Estimated by a model fitted to DFT

When Pm-3m Ni₃Ge(110)/P6₃mc CdBr₂(0001) is calculated with ML-predicted r²SCAN+rVV10 (remark: this method failed a lab check: work of separation), the work of separation is 0.9 J m⁻². When Os(0001) on Y2SiO5(−111) (X2 oxyorthosilicate structure) is calculated with ML-predicted r²SCAN+rVV10 (remark: this method failed a lab check: a work of adhesion's change between two substrates), the work of separation is 1.3 J m⁻². When Pm-3m VRh₃(111)/Pnma GdGaO₃(110) is calculated with ML-predicted r²SCAN+rVV10 (remark: this method failed a lab check: work of separation), the work of separation is 2.2 J m⁻². We ran ML-predicted r²SCAN+rVV10 on P2₁/m Ir₄Si₅(100)/Pnma LaAsTe(100) (remark: this method failed a lab check: work of separation) and found that its work of separation is 1.2 J m⁻². When I4/mcm Ta₂Ni(110)/Cmc2₁ BaZnF₄(010) is calculated with ML-predicted r²SCAN+rVV10 (remark: this method failed a lab check: work of separation), the work of separation is 1.2 J m⁻². We ran ML-predicted r²SCAN+rVV10 on R-3m Y₂C(0001)/R3m GeTe(11-20) (remark: this method failed a lab check: work of separation) and found that its work of separation is 2.1 J m⁻². When F-43m TaRuSb(110)/Fm-3m NaBr(110) is calculated with ML-predicted r²SCAN+rVV10, the work of separation is 0.8 J m⁻². When Fd-3m TiW(111) [bcc (111)] on Pm-3m Cu3Au(111) is calculated with ML-predicted r²SCAN+rVV10, the work of separation is 3.4 J m⁻². We ran ML-predicted r²SCAN+rVV10 on Pnma ZrPtGe(100)/I4/mcm Cr₅B₃(112) and found that its work of separation is 4.2 J m⁻². We ran ML-predicted r²SCAN+rVV10 on Fm-3m Co₂FeAl(111)/Fm-3m Mg₂Sn(111) (remark: this method failed a lab check: work of separation) and found that its work of separation is 2.3 J m⁻². We ran ML-predicted r²SCAN+rVV10 on P3₁12 V₆C₅(0001)/Cmcm Ca₃VN₃(010) (remark: this method failed a lab check: work of separation) and found that its work of separation is 2.2 J m⁻². We ran ML-predicted r²SCAN+rVV10 on the WO₂(111)/Pt₃Sn(111) interface (remark: this method has passed no lab check, and failed one on pairs that react) and found that its work of separation is 1.8 J m⁻². When Pm-3m TmIn3(100) on Pm-3m MgAg(110) is calculated with ML-predicted r²SCAN+rVV10, the work of separation is 1.7 J m⁻². We ran ML-predicted r²SCAN+rVV10 on Im-3m Cs(110)/P-1 Mg₂V₂O₇(001) (remark: this method failed a lab check: work of separation) and found that its work of separation is 0.9 J m⁻². We ran ML-predicted r²SCAN+rVV10 on P-3m1 CaMg₂Sb₂(0001)/Cmc2₁ Cs₂S₃(110) and found that its work of separation is 0.4 J m⁻². We ran ML-predicted r²SCAN+rVV10 on the rutile-structured GeO₂(110)/Al₃Sc(111) interface (remark: this method failed a lab check: a work of adhesion's change between two substrates) and found that its work of separation is 1.8 J m⁻². We ran ML-predicted r²SCAN+rVV10 on P-3m1 HfTe₂(0001)/P6₃/mmc Nb₂AlC(0001) and found that its work of separation is 1.7 J m⁻². When P-42₁m BaS₃(100)/Pmmm KAuO₂(011) is calculated with ML-predicted r²SCAN+rVV10, the work of separation is 0.8 J m⁻². When P-42₁m BaS₃(001)/Pn-3m Ag₂O(100) is calculated with ML-predicted r²SCAN+rVV10, the work of separation is 1 J m⁻². We ran ML-predicted r²SCAN+rVV10 on Cmcm ZrSi₂(021)/Fddd Sc₂Se₃(001) (remark: this method failed a lab check: work of separation) and found that its work of separation is 0.9 J m⁻². We ran ML-predicted r²SCAN+rVV10 on R-3m NaHoS2(10-14) on Fm-3m TbN(100) and found that its work of separation is 1 J m⁻². When Pm-3m TiRu(100)/Fm-3m PbSe(100) is calculated with ML-predicted r²SCAN+rVV10 (remark: this method failed a lab check: work of separation), the work of separation is 2.4 J m⁻². When R-3m Ti8C5(01-12) on Pnma PdSi(101) is calculated with ML-predicted r²SCAN+rVV10, the work of separation is 2.9 J m⁻². We ran ML-predicted r²SCAN+rVV10 on Pnma SrRuO₃(100)/P6₃/mmc Ti₂InN(0001) and found that its work of separation is 4.2 J m⁻².